These calculated values have been blurred a little, so none is exact.

Entry for a C dopant on an O site in hafnium oxide (#29): approximate HSE06 metastable (0/-) thermodynamic transition level below the conduction band edge = 2.85 eV.
As for a defect pair of O in an interstitial position and H in an interstitial position in silicon-I, the metastable (0/-) thermodynamic transition level below the conduction band edge with approximate HSE06 comes out at 0.3 eV.
For the metastable (2-/3-) thermodynamic transition level below the conduction band edge for a defect pair of an Y dopant on a Zr site and a Si dopant on a Zr site in monoclinic zirconia (#14) (remark: some electrons of Si_Zr–Y_Zr(-3) may be the host's own), the approximate HSE06 value is 0.5 eV.
The metastable (2-/3-) thermodynamic transition level below the conduction band edge obtained with approximate HSE06 for P on Si's site next to interstitial O in beta-Si3N4 (P63/m) (remark: the host may rearrange around P_Si–O_i(-3)) is about 2.3 eV.
With approximate HSE06, the metastable donor ionization energy (+/0) for a defect pair of a Zn dopant on an In site and a N dopant on an O site in bixbyite indium oxide is about 0.31 eV.
This section concerns a defect pair of interstitial O and interstitial O in hexagonal lanthanum oxide (#164), whose metastable (3-/4-) thermodynamic transition level below the conduction band edge in approximate HSE06 is 3.76 eV.
The metastable (2-/3-) thermodynamic transition level below the conduction band edge obtained with approximate HSE06 for a defect pair of an Y dopant on an Al site and a C dopant on an Al site in α-alumina (#167) (remark: C_Al–Y_Al(-3) can rearrange into a lower defect; C_Al–Y_Al(-3) is lower with its parts further apart; C_Al–Y_Al(-3) has rearranged away from the named sites) is about 2.18 eV.
Approximate HSE06 metastable (0/-) thermodynamic transition level below the conduction band edge for a defect pair of a Sc dopant on a Ti site and an Al dopant on a Ti site in antiferrodistortive strontium titanate (remark: sensitive to the host's soft mode; the perfect host can distort, which the reference lacks; the host may rearrange around Al_Ti–Sc_Ti(0)): 2.62 eV.
